Task: estimate the ML-r²SCAN result for amorphous cobalt-tantalum (93 at.% Co and 7 at.% Ta) (remark: a learned potential made the glass).
Answer: ρ 9.85 g/cm³

Q: What does ML-r2SCAN+rVV10 give for amorphous Si74Ti18Ge8 oxide (remark: a learned potential made the glass)?
A: The ρ is 2.49 g/cm³.

Task: estimate the ML-r2SCAN+rVV10 result for melt-quenched amorphous sodium-selenium (11 at.% Na and 89 at.% Se) (remark: a learned potential made the glass).
Answer: ρ 4.24 g/cm³

Task: estimate the ML-r2SCAN+rVV10 result for amorphous B38Ni27Hf23Si12 oxide (remark: a learned potential made the glass).
Answer: ρ 4.91 g/cm³

Q: What does ML-r2SCAN+rVV10 give for melt-quenched amorphous germanium-tellurium-selenium (20 at.% Ge, 39 at.% Te and 41 at.% Se) (remark: a learned potential made the glass)?
A: The ρ is 4.83 g/cm³.

Task: estimate the ML-r2SCAN+rVV10 result for melt-quenched amorphous Nb-W-Ge-O (cation ratio Nb:W:Ge = 62:22:16) (remark: a learned potential made the glass).
Answer: ρ 4.23 g/cm³

Task: estimate the ML-r2SCAN+rVV10 result for melt-quenched amorphous Sr-Na-Ta-O (cation ratio Sr:Na:Ta = 56:27:17) (remark: a learned potential made the glass).
Answer: ρ 4.94 g/cm³

Task: estimate the ML-r2SCAN+rVV10 result for amorphous Sb46In34Al10B10 oxide (remark: a learned potential made the glass).
Answer: ρ 5.87 g/cm³